CsSmW2O8 (P2/c, No. 13) was studied in ML-r²SCAN, where its elastic constant (C44) equals 31.1 GPa.